Estimated by a model fitted to DFT

Calculations on Mo substituting for C in the first coordination shell of substitutional Te on the C site in C in Fd-3m with ML-estimated HSE06 yield a binding energy (attraction positive) for Mo_C(+1) + Te_C(+1) → Mo_C–Te_C(+2) of 0.92 eV.